Machine-learning estimates, not calculations

diamond, vacancy of C next to interstitial Cr; ML-predicted HSE06; binding energy associated with v_C(-1) + Cr_i(0) → v_C–Cr_i(-1): 8.33 eV
wurtzite BeO [P63mc], nearest-neighbor pair of interstitial nitrogen and chlorine at an oxygen site; estimated HSE06 (remark: shallow levels aren't counted); charge transition level (+1/0) below the conduction band minimum: 6.85 eV
ferroelectric orthorhombic HfO2, Re substituting for Hf immediately neighbouring the N interstitial; ML-HSE06; binding energy associated with Re_Hf(-1) + N_i(-1) → Re_Hf–N_i(-2): 0.38 eV
sphalerite ZnTe, La_Zn-F_i complex; ML-predicted HSE06; charge-neutral pair binding energy: 2.72 eV
bulk hexagonal BN, Ag_B-Lu_B pair; ML-HSE06 (remark: shallow levels aren't counted); transition level above valence band (-1/-2): 3.26 eV
4H-SiC, first-neighbour pair formed by one Cl atom in place of a host C atom and a single Al atom replacing Si; surrogate HSE06; binding energy (positive if they attract) (between neutral defects): 3.68 eV
alpha-quartz SiO2 [P3221], F-on-O substitution next to the Be-on-Si substitution; ML-estimated HSE06; energy lowering upon pairing, Be_Si(-2) + F_O(+1) → Be_Si–F_O(-1): 4.44 eV
zinc-blende BAs, interstitial O beside a missing As atom; ML-estimated HSE06 (remark: shallow levels aren't counted); E_C − ε(+1/0): 1.16 eV
zinc-blende GaAs, Al on Ga's site next to Ga on As's site; ML-predicted HSE06; binding energy (positive if they attract) (Al_Ga(0) + Ga_As(0) → Al_Ga–Ga_As(0)): 0.23 eV
monoclinic ZrO2, Si on Zr's site next to interstitial Be; estimated HSE06 (remark: shallow levels aren't counted); CBM-referenced depth of ε(+2/0): 1.26 eV
anatase TiO2, substitutional B on the Ti sublattice paired with a Se_O substitution; ML-predicted HSE06; complex binding energy for total charge +7: 2.81 eV
SiGe, ordered as zinc blende (the real alloy is random), C_int, q = -1; surrogate HSE06; activation energy for migration: 0.81 eV
CdTe, substitutional Ge on the Cd sublattice diffusing with a Cd vacancy in the -2 charge state, zinc-blende; ML-r2SCAN; kinetic barrier to long-range diffusion: 1.63 eV
α-Al2O3 [R-3c], Fe in place of one Al atom paired with Ge at an Al site; ML-HSE06; binding energy of the +1 complex: 0.04 eV
wurtzite GaN, Si_Ga substitutional defect immediately neighbouring substitutional Nb on the Ga site; ML-predicted HSE06; charge-neutral pair binding energy: 0.13 eV
orthorhombic Si2N2O, one Sn atom in place of a host Si atom next to Fe at a site normally held by Si; surrogate HSE06 (remark: shallow levels aren't counted); transition level above valence band (0/-1): 1.27 eV
HfZrO4 [Pc], complex of Ca in place of one Zr atom and Mn substituting for Zr, an ordered alloy; ML-HSE06; energy lowering upon pairing, Ca_Zr(0) + Mn_Zr(+1) → Ca_Zr–Mn_Zr(+1): 0.6 eV
fluorite CeO2, lanthanum in place of one cerium atom beside cadmium on the cerium site; surrogate HSE06 (remark: shallow levels aren't counted); thermodynamic charge transition level (+1/0) from the valence band: 0.51 eV
β-Ga2O3, single Ag atom replacing Ga with one Li atom in an interstitial position as its nearest neighbour; ML-HSE06 (remark: shallow levels aren't counted); ε(+2/+1) − E_V: 0.3 eV
cubic Y2O3 [Ia-3], nearest-neighbour configuration of the Be-on-Y substitution and an interstitial F atom; ML-HSE06 (remark: shallow levels aren't counted); transition level below conduction band (0/-1): 3.82 eV
ZnSe, interstitially diffusing Pd carrying total charge 0, zinc-blende; ML-predicted HSE06; energy barrier for diffusion (excluding formation): 0.4 eV
zircon, ZrSiO4, Mg on Zr's site next to P on Si's site; estimated HSE06 (remark: shallow levels aren't counted); E(+1/-1) − E_VBM: 0.72 eV
WC-type TaN, Sn on Ta moving with a neighbouring V_Ta; ML-r2SCAN; migration enthalpy: 3.6 eV
GaSb, interstitially diffusing Co carrying total charge +1, zinc-blende; surrogate HSE06; kinetic barrier to long-range diffusion: 0.45 eV